Compound; Functional; Shortest distance across [Å]
Bi2Se3O10(110) [C2/c]/GaAs(111)B [F-43m] junction; ML-r2SCAN+rVV10; 1.9